Surrogate-model predictions

| Compound | Theory | Remark | Result |
|---|---|---|---|
| I-42m Cu2CdSiTe4(103) on P63/mmc LiO(0001) | ML-r2SCAN+rVV10 | - | work per unit area to separate the interface into two free surfaces 0.5 J/m2 |
| Li(100) (Im3̄m) deposited on Tm(0001) (P6₃/mmc) | ML-r2SCAN+rVV10 | - | work per unit area to separate the interface into two free surfaces 1.5 J/m2 |
| AgBr(110) (Fm3̄m) deposited on AgGaTe₂(101) (I4̄2d) | ML-r2SCAN+rVV10 | - | work per unit area to separate the interface into two free surfaces 0.5 J/m2 |
| FeNi₃(110) (Pm3̄m) deposited on MnS(100) (Fm3̄m) | ML-r2SCAN+rVV10 | this method failed a lab check: work of separation | work per unit area to separate the interface into two free surfaces 2 J/m2 |
| F-43m TiPtGe(110) on Cmc21 BaMgF4(010) | ML-r2SCAN+rVV10 | - | work per unit area to separate the interface into two free surfaces 1.2 J/m2 |
| Pmmn Cu3Al(100) on Pnma MgB4(100) | ML-r2SCAN+rVV10 | this method failed a lab check: work of separation | work per unit area to separate the interface into two free surfaces 1.8 J/m2 |
| TaO₂(110) (P4₂/mnm) deposited on TaN(101̄1) (P6̄m2) | ML-r2SCAN+rVV10 | - | work per unit area to separate the interface into two free surfaces 3 J/m2 |
| In(101) on TiAl-ended Ti3AlN(001) (antiperovskite structure) | ML-r2SCAN+rVV10 | this method has passed no lab check, and failed one on pairs that react | reversible work per unit area to separate the interface into two free surfaces 2 J/m2 |
| PtSe₂(0001) (P3̄m1) deposited on Ca₄Sb₂O(001) (I4/mmm) | ML-r2SCAN+rVV10 | this method failed a lab check: work of separation | work per unit area to separate the interface into two free surfaces 0.6 J/m2 |
| Pm-3m BaNbO3(111) on P-6m2 WC(10-11) | ML-r2SCAN+rVV10 | - | work per unit area to separate the interface into two free surfaces 2.9 J/m2 |
| AlP(110) (F4̄3m) deposited on Gd₂Sn₂O₇(110) (Fd3̄m) | ML-r2SCAN+rVV10 | - | work per unit area to separate the interface into two free surfaces 1.2 J/m2 |
| CrB₄(100) (Pnnm) deposited on CuInSe₂(103) (I4̄2d) | ML-r2SCAN+rVV10 | this method failed a lab check: work of separation | work per unit area to separate the interface into two free surfaces 2.8 J/m2 |
| P6222 TaGe2(10-11) on Cmc21 MoP2(010) | ML-r2SCAN+rVV10 | - | work per unit area to separate the interface into two free surfaces 2 J/m2 |
| Ti(0001) (P6₃/mmc) deposited on BaNb₄O₆(001) (P4/mmm) | ML-r2SCAN+rVV10 | - | work per unit area to separate the interface into two free surfaces 2.9 J/m2 |
| FePd(101) (P4/mmm) deposited on LiF(100) (Fm3̄m) | ML-r2SCAN+rVV10 | this method failed a lab check: work of separation | work per unit area to separate the interface into two free surfaces 0.4 J/m2 |
| BiTi₈O₇(010) (Cmmm) deposited on RbAgO(101) (I4/mmm) | ML-r2SCAN+rVV10 | this method failed a lab check: work of separation | work per unit area to separate the interface into two free surfaces 1.1 J/m2 |
| Rh(111) (Fm3̄m) deposited on MgCl₂(0001) (P3̄m1) | ML-r2SCAN+rVV10 | this method failed a lab check: work of separation | work per unit area to separate the interface into two free surfaces 0.3 J/m2 |
| Pd(001) on C(001) (diamond structure) | ML-r2SCAN+rVV10 | this method failed its lab check | reversible work per unit area to separate the interface into two free surfaces 3.3 J/m2 |
| SrTl(110) (Pm3̄m) deposited on ZnGeAs₂(110) (I4̄2d) | ML-r2SCAN+rVV10 | this method failed a lab check: work of separation | work per unit area to separate the interface into two free surfaces 1.5 J/m2 |
| TbTe(100) (Fm3̄m) deposited on Li₂PdO₂(001) (Immm) | ML-r2SCAN+rVV10 | this method failed a lab check: work of separation | work per unit area to separate the interface into two free surfaces 0.8 J/m2 |
| PdAs₂(111) (Pa3̄) deposited on LuPd(111) (Pm3̄m) | ML-r2SCAN+rVV10 | - | work per unit area to separate the interface into two free surfaces 3.6 J/m2 |
| Cmc21 Si2N2O(010) on R-3m KErTe2(10-14) | ML-r2SCAN+rVV10 | - | work per unit area to separate the interface into two free surfaces 1.6 J/m2 |
| TiSi(110) (Pnma) deposited on K₃AuO(110) (Pm3̄m) | ML-r2SCAN+rVV10 | this method failed a lab check: work of separation | work per unit area to separate the interface into two free surfaces 2 J/m2 |
| Ti₂GaC(0001) (P6₃/mmc) deposited on ZrO₂(100) (P4₂/nmc) | ML-r2SCAN+rVV10 | this method failed a lab check: work of separation | work per unit area to separate the interface into two free surfaces 2.6 J/m2 |